Estimates for ideal, clean interfaces

When P-4m2 Si3Ge(110) [diamond structure (100)] on Fd-3m MgIn2S4(100) is calculated with ML-predicted r2SCAN+rVV10, the interfacial work of separation is 1.58 J/m2.
When cubic ScB12(100) on fcc Cu(111) is calculated with ML-predicted r2SCAN+rVV10, the interfacial work of separation is 2.93 J/m2.
We ran ML-predicted r2SCAN+rVV10 on Pm-3m HoTl(110) on Fm-3m ScB12(110) and found that its interfacial work of separation is 3.23 J/m2.
We ran ML-predicted r2SCAN+rVV10 on rhombohedral Te4O9(0001) on cubic SiC2N4(111) and found that its interfacial work of separation is 0.97 J/m2.
When CaF2-type NiSi2(110) on CrB-type NiB(111) is calculated with ML-predicted r2SCAN+rVV10, the interfacial work of separation is 2.56 J/m2.
When orthorhombic Ti6Ge5(110) on cubic YMg(111) is calculated with ML-predicted r2SCAN+rVV10, the interfacial work of separation is 3.08 J/m2.
When α-Ta(100) on cubic TiRu(100) is calculated with ML-predicted r2SCAN+rVV10, the interfacial work of separation is 4.82 J/m2.
We ran ML-predicted r2SCAN+rVV10 on rhombohedral ZnCO3(10-14) on orthorhombic GeSe(100) and found that its interfacial work of separation is 0.37 J/m2.
When Pnma PdSi(101) on P63/mmc Er(10-10) is calculated with ML-predicted r2SCAN+rVV10, the interfacial work of separation is 3.46 J/m2.
When Fm-3m LaH2(111) on R-3m NaLuS2(0001) is calculated with ML-predicted r2SCAN+rVV10 (remark: this method failed a lab check: work of separation), the interfacial work of separation is 0.54 J/m2.
We ran ML-predicted r2SCAN+rVV10 on orthorhombic Ti6Ge5(010) on cubic NaCl(100) (remark: this method failed a lab check: work of separation) and found that its interfacial work of separation is 0.5 J/m2.
We ran ML-predicted r2SCAN+rVV10 on tetragonal TaO2(110) on orthorhombic PbO(100) (remark: this method failed a lab check: work of separation) and found that its interfacial work of separation is 0.45 J/m2.
We ran ML-predicted r2SCAN+rVV10 on P6/mmm YCo5(10-10) on P-3m1 Sb2Te(0001) and found that its interfacial work of separation is 1.92 J/m2.
We ran ML-predicted r2SCAN+rVV10 on cubic Si(100) on rhombohedral SnSb2Te4(0001) and found that its interfacial work of separation is 0.85 J/m2.
We ran ML-predicted r2SCAN+rVV10 on trigonal Mg3Sb2(0001) on tetragonal GeO2(101) and found that its interfacial work of separation is 1.92 J/m2.
We ran ML-predicted r2SCAN+rVV10 on hexagonal Ho(0001) on hexagonal Zn(0001) and found that its interfacial work of separation is 2.34 J/m2.
When Zr(0001) bonded to N-terminated TaN(10−12) (tungsten carbide structure) is calculated with ML-predicted r2SCAN+rVV10 (remark: this method has passed no lab check, and failed one on pairs that react), the interfacial work of separation is 4.4 J/m2.
We ran ML-predicted r2SCAN+rVV10 on P42/mnm MoO2(101) on C2/m NbTe2(20-1) and found that its interfacial work of separation is 0.72 J/m2.
When tetragonal SrNb4O6(001) on orthorhombic BiInO3(110) is calculated with ML-predicted r2SCAN+rVV10 (remark: this method failed a lab check: work of separation), the interfacial work of separation is 1.15 J/m2.
When Zn(0001) bonded to GeO2(100) (rutile structure) is calculated with ML-predicted r2SCAN+rVV10 (remark: this method failed a lab check: a work of adhesion's change between two substrates), the interfacial work of separation is 0.41 J/m2.
We ran ML-predicted r2SCAN+rVV10 on I41/a BaWO4(001) on Pna21 BiInO3(100) and found that its interfacial work of separation is 0.87 J/m2.
When cubic ZrRh3(110) on hexagonal MoN(10-10) is calculated with ML-predicted r2SCAN+rVV10, the interfacial work of separation is 3.85 J/m2.
We ran ML-predicted r2SCAN+rVV10 on cubic PrH2(110) on hexagonal Ti2AlC(0001) and found that its interfacial work of separation is 2.28 J/m2.
We ran ML-predicted r2SCAN+rVV10 on cubic Laves phase NdPt2(111) on tetragonal Hf2Si(001) and found that its interfacial work of separation is 3.69 J/m2.